Neural-network predictions for real and hypothetical materials.

* orthorhombic CoAsS(010)/cubic ZnGa2O4(100) heterojunction: ML-r²SCAN+rVV10 with HSE06 band edges VBM of CoAsS relative to ZnGa2O4 2.74 eV
* C14H11IF3N [P-1]: ML-HSE06 estimated energy band gap 4.11 eV
* ZnMnAl4S8 [C2]: ML-HSE06 ε∞ 4.63
* BaCoSi [P4/nmm]: ML-r2SCAN estimated energy band gap 0.00 eV
* CaPd3In2 [P6/mmm], (10-10) slab: ML-r2SCAN surface energy per unit area 1.09 J m⁻²
* interface of K0.5Ag0.5TaO3 with K0.5Ag0.5Ta0.5Nb0.5O3 on NaTa0.25Nb0.75O3(001): an ML model of a dielectric-dependent hybrid with spin–orbit coupling (remark: this method failed a lab check) VBM of K0.5Ag0.5TaO3 relative to K0.5Ag0.5Ta0.5Nb0.5O3 -0.11 eV
* Hf28Zr7SiC28 [Cm], (241) slab: ML-r2SCAN surface energy per unit area 2.01 J m⁻²
* Co2La [I4/mmm]: ML-r²SCAN+rVV10 estimated energy band gap 0.00 eV
* interface between InBi and AlGaN2(0001): ML-r²SCAN with HSE06 band edges (remark: this method failed a lab check) electron barrier height 1.43 eV
* Ru3Sc/a-SiO2: ML-r2SCAN (remark: a learned potential made the glass; this method failed a lab check) gate electrode EWF 3.81 eV
* hexagonal Mo2GaC(0001)/trigonal SiO2(10-11) interface, fit 3: ML-r²SCAN+rVV10 (remark: this method failed a lab check) work of separation (WoS) 2.79 J m⁻²
* Rb2BeSe2 [Ibam]: ML-r²SCAN+rVV10, without spin-orbit coupling, over all directions effective mass of electrons 0.28 m_e
* AgC6F5 [Cmcm], hydrogen interstitial: ML-r²SCAN+rVV10 with HSE06 band edges (remark: further charges may be stable) acceptor level (0/-) above Ev 2.56 eV
* Zr4In2BPd3 [P21/c]: ML-r2SCAN Drude plasma frequency 2.27 eV
* amorphous Si30Sb14Te48Se8: ML-r²SCAN+D3 (remark: a learned potential made the glass) energy of formation per atom -0.02 eV per atom
* tetragonal CuAl2(101)/orthorhombic BeSiN2(100): ML-r²SCAN+rVV10 with HSE06 band edges (remark: this method failed a lab check) electron barrier height 3.33 eV
* Na3LiBeGa2H12 [P1]: ML-r2SCAN effective mass of electrons 0.75 m_e
* NbMgSe3 [P2_1/m]: ML-HSE06 estimated energy band gap 0.00 eV
* a-Co62Ti13Te25: ML-r2SCAN (remark: a learned potential made the glass) ΔE_form -0.02 eV per atom
* a-Ge29P71: ML-r²SCAN+rVV10 (remark: a learned potential made the glass) Young's modulus 48.6 GPa
* Hf(0001)/monolayer phosphorene junction: ML-r²SCAN+rVV10 unrelaxed work of separation W_sep 5.05 J m⁻²
* orthorhombic CaTi2O4(001)/rhombohedral LaCuO2(01-12) interface: ML-r²SCAN+rVV10 (remark: this method failed a lab check) work of separation (WoS) 1.46 J m⁻²
* Pt2VO5 [C2/c]: ML-r²SCAN+U hole eff. mass 1.41 m_e
* Hg3PbSe4 [Pmmm]: ML-r2SCAN estimated energy band gap 0.00 eV